Machine-learning estimates, not calculations

formula, symmetry, system, method, result
InP, F-43m, "migration of interstitial W, zinc-blende, charge +6", ML-estimated HSE06, migration barrier 2.77 eV
SnO2, P42/mnm, "+1 state of interstitially diffusing K, rutile", ML-estimated HSE06, migration barrier 0.41 eV
GeO2, -, "mobile interstitial Pt, q = 0, rutile", ML-estimated r2SCAN, energy barrier for diffusion (excluding formation) 0.81 eV
HfZrO4, Pc, "interstitial silver diffusion, ordered ferroelectric, charge 0", ML-predicted HSE06, migration barrier 1.09 eV
α-quartz SiO2, -, interstitial N in charge state +3, ML-r2SCAN, activation energy for migration 1.19 eV
BN, F-43m, "Nb migration by the vacancy mechanism, zinc-blende, on B's site, paired with a vacancy of B, charge -1", ML-estimated HSE06, migration barrier 3.84 eV
Y3Al5O12, Ia-3d, "interstitial Ta in charge state +1, garnet", ML-predicted r2SCAN, migration enthalpy 1.27 eV
anatase TiO2, -, Au_i [-1], surrogate HSE06, rate-limiting migration barrier 0.96 eV
cuprite Cu2O, -, "interstitial C atoms, q = +4", ML-predicted r2SCAN, migration enthalpy 1.23 eV
GaP, -, "Nb atom at an interstitial site with charge +2, zinc-blende", estimated r2SCAN, energy barrier for diffusion (excluding formation) 1.83 eV
LaAlO3, -, "As atom at an interstitial site carrying total charge +3, rhombohedral", estimated r2SCAN, hopping barrier for long-range diffusion 1.9 eV
ZrN, Fm-3m, "vacancy-mediated Re_Zr (V_Zr partner), rock-salt", ML-estimated r2SCAN, migration energy 3.97 eV